Estimated by a model fitted to DFT

crystal; method; remark; result
PaN(111) on a LaZn(111) substrate; estimated r²SCAN+rVV10; -; interface separation energy 2.2 J/m^2
TiN(001) deposited on LiAlO2(100) (γ-LiAlO2 structure); estimated r²SCAN+rVV10; this method failed a lab check: a work of adhesion's change between two substrates; work of interfacial separation per unit area 0.78 J/m^2
P-3m1 Ti2O(10-10) on F-43m Li2AgSb(110); estimated r²SCAN+rVV10; this method failed a lab check: work of separation; interface separation energy 2.29 J/m^2
TiSi2(010) (Fddd) on a CoGe2(110) substrate; estimated r²SCAN+rVV10; -; interface separation energy 3.18 J/m^2
Ibam V6Si5(010) on Fm-3m Th(100); estimated r²SCAN+rVV10; -; interface separation energy 3.02 J/m^2
LaRu2(110) on a NbTe4(110) substrate; estimated r²SCAN+rVV10; -; interface separation energy 2.34 J/m^2
Cr2O3(0001) on a CaCd2P2(0001) substrate; estimated r²SCAN+rVV10; -; interface separation energy 1.33 J/m^2
LuIr2(111) on a ScAs(100) substrate; estimated r²SCAN+rVV10; -; interface separation energy 2.58 J/m^2